| Compound | Space group | Case | Functional | Remark | Result |
|---|---|---|---|---|---|
| trigonal MgZn$_{7}$S$_{8}$ | P3m1, No. 156 | As-on-S substitution | ML-HSE06 | further charges may be stable | transition level ε(+1/0) measured from the VBM 0.53 eV |
| triclinic Na$_{2}$Cd$_{3}$S$_{6}$ | P1, No. 1 | - | ML-r²SCAN+rVV10 | - | estimated energy band gap 1.55 eV |
| Nb3Al2C | P4132 | - | ML-r²SCAN | - | estimated energy band gap 0.00 eV |
| nickel containing dissolved selenium at 550 kelvin | - | - | ML-r²SCAN | - | GB segregation free energy -0.92 eV |
| Cmcm CaAg(001) deposited on Fm$\bar{3}$m NaCl(100) | - | - | ML-r²SCAN+rVV10 with HSE06 band edges | this method failed a lab check | n-type barrier height 1.13 eV |
| YMg5Au2 | Immm | - | ML-r²SCAN | - | bulk modulus K 60 GPa |
| YSc3O6 | Ia-3 | Zr on Y's site | ML-HSE06 | further charges may be stable | transition level ε(+1/0) measured from the VBM 4.97 eV |
| orthorhombic Sc$_{5}$Ti$_{10}$Zn$_{12}$N$_{3}$ | Cmm2, No. 35 | - | ML-r²SCAN | - | bulk modulus K 117 GPa |
| orthorhombic YSn$_{5}$ | Cmmm, No. 65 | - | ML-r²SCAN | - | estimated energy band gap 0.00 eV |
| YbBiTe3 | P4/mmm | - | ML-r²SCAN+U+rVV10 | - | shear modulus 16.4 GPa |
| orthorhombic CsSi$_{3}$BP$_{4}$ | Pbcm, No. 57 | Si vacancy, in the growth that favours it most | ML-r²SCAN with HSE06 band edges | further charges may be stable | formation energy with the Fermi level at midgap 2.51 eV |
| amorphous Sn36In29Ir23Ga12 oxide | - | - | ML-r²SCAN+rVV10 | a learned potential made the glass | volumetric mass density 6.90 g/cm^3 |